Estimates, from a fitted model

For each compound: ML-estimated thermal conductivity [W/(m K)]; ML-estimated enthalpy of formation [eV/at.]
Bi₂Zr₃, 3.47 -0.58
Be₄MgCa₂SiP₆, 3.60 -0.75
Fe₅Nd₃S₁₂, 2.31 -1.26
InGeSe₃, 1.47 -0.50
Sm3GaAgAuO8, 1.39 -2.48
Re₀.₂Rh₀.₈, 78 -0.07
Cu3Ge5P6, 5.8 -0.14
Pd3Se2, 15.0 -0.30
Zn6Sb4Te20Ge5, 0.65 -0.28
NbIn₃O₇ (Fm3̄m, cubic), 1.93 -2.20
Fe₂VIn, 14.8 -0.05
GdAs₀.₉P₀.₁, 3.44 -1.62
Sc₁.₂Yb₀.₈Si₂O₇, 5.1 -3.52
NdSbTe₂O, 1.13 -1.50
RbBaMgF5, 1.43 -3.76
RhLuSr₂F₁₀, 1.13 -3.53
Cd₂Lu₂O₅, 3.89 -2.71
Ta₃Se₂, 9.4 -0.62
WNb₂MnK₂O₁₀, 1.48 -2.57
Tl₃AsTe₃, 0.374 -0.22
Ti₂Zr₂HoNaSe₁₀, 0.71 -1.48
Ba₂.₉₄Ca₀.₀₆V₂O₈, 1.84 -3.09
CaNaHBr₂, 1.38 -1.64
InEr₆Te₂, 5.3 -0.87